compound	space group	method	result
Th3Ti3Rh9Si2	P-62m, hexagonal	ML-r2SCAN	ε″ (interband, 1.5 eV) 26.3
Rb4Tl8ZnNi3Br20	C2, monoclinic	ML-r2SCAN+rVV10	cohesive energy of the solid 2.93 eV atom⁻¹
NiGe3Bi4PbO11	I4/mmm, tetragonal	ML-r2SCAN+U	largest frequency gap in the phonon band structure 89 cm⁻¹
Na2Fe3O6	P-1, triclinic	ML-r2SCAN+U	phonon contribution to the Helmholtz free energy (T = 100 K) 61.2 meV atom⁻¹